Estimates for ideal, clean interfaces

## P63/mcm Ti5Si3(10-11) on Fm-3m CaF2(110)
ML-predicted r2SCAN+rVV10 results
remark: this method failed a lab check: work of separation
work of separation: 1.13 J m⁻²